# Learned estimates of DFT results

crystal; space group; system; method; remark; electron affinity χ [eV]
Rb2SiCl6(110); Fm-3m; from the bulk band edges; ML-HSE; -; 3.34
ZnMg2TeSe2(310); Cmc21; from the bulk band edges; ML-HSE; -; 3.33
Si2TeS3(40-1); Cm; from the bulk band edges; ML-r²SCAN+rVV10; -; 3.82
Ag4Pr4SrBa3Se12(013); F222; from the bulk band edges; ML-HSE; 4f levels left out; 2.99